Machine-learning estimates:

Crystal, Functional, Remark, Result
"film of tetragonal Cu2ZnSnSe4(100) on tetragonal CuInS2(101), lattice match 3", ML-r2SCAN+rVV10 with HSE06 band edges, -, valence band offset ΔE_v (positive if lower in CuInS2) 0.28 eV
film of cubic BeS(110) on cubic BaO(100), ML-r2SCAN+rVV10 with HSE06 band edges, -, valence band offset ΔE_v (positive if lower in BaO) -2.67 eV
"film of tetragonal Cs2HgO2(110) on cubic Si(110), lattice match 2", ML-r2SCAN+rVV10 with HSE06 band edges, -, valence band offset ΔE_v (positive if lower in Si) -1.69 eV
film of monoclinic ScTaO4(110) on CaFe2O4-type SrY2O4(001), ML-r2SCAN+rVV10 with HSE06 band edges, -, valence band offset ΔE_v (positive if lower in SrY2O4) -0.69 eV
P63mc CdS(10-10) on P-3m1 Sm2O2Se(01-11), ML-r2SCAN+rVV10 with HSE06 band edges, 4f levels left out, valence band offset ΔE_v (positive if lower in Sm2O2Se) -0.58 eV
"film of cubic GaN(110) on α-CdP2(010), lattice match 3", ML-r2SCAN+rVV10 with HSE06 band edges, -, valence band offset ΔE_v (positive if lower in CdP2) -1.39 eV
film of rhombohedral RbTmS2(0001) on monoclinic V2O5(001), ML-r2SCAN+rVV10 with HSE06 band edges, 4f levels left out, valence band offset ΔE_v (positive if lower in V2O5) 2.20 eV
Fm-3m GeTe(100) on P63/mmc GaS(0001), ML-r2SCAN+rVV10 with HSE06 band edges, -, valence band offset ΔE_v (positive if lower in GaS) 1.75 eV